Estimates, from a fitted model

ML-estimated smallest direct gap (Cs2AgBiBr5.35I0.65): 2.51 electron-volts

ML-estimated smallest direct gap (indium thioiodide (Pnma, orthorhombic)): 2.87 electron-volts